ML estimates for known or invented materials (not calculations)

Within ML-r²SCAN+U, Ni2TeWO6 [Pm] is found to have a theoretical density of 6.91 g cm⁻³.
Within ML-r2SCAN, In3 Sc6 Zr1 [P2₁/m, monoclinic] is found to have a reflectivity at the dip of 47.2 %.
Within ML-r2SCAN, Ru2 Sc1 Zr1 [P4/mmm, tetragonal] is found to have a reflectivity (633 nm) of 50.3 %.
Within ML-r2SCAN, ZrAlPd [I4mm] is found to have a width of the energy range where the principal components of Re ε differ in sign of 0.000 eV.
O1 Se1 Sr2 [Pmmn, orthorhombic] was studied in ML-HSE06, where its estimated minimum vertical gap between the valence and conduction bands equals 3.33 eV.
Within ML-r²SCAN+rVV10, hexagonal thulium(0001) grown on tetragonal Ba₄As₂O(001) is found to have a shortest distance across the interface of 2.87 Å.
Within ML-r²SCAN+rVV10, Cu1 Hf2 Y6 [P-62m, hexagonal] is found to have a speed of sound (transverse waves) of 2.18 km s⁻¹.
Within ML-r²SCAN+rVV10, amorphous Sc87Si13 oxynitride with 50% N (remark: a learned potential made the glass) is found to have an avg. bond length of 2.097 Å.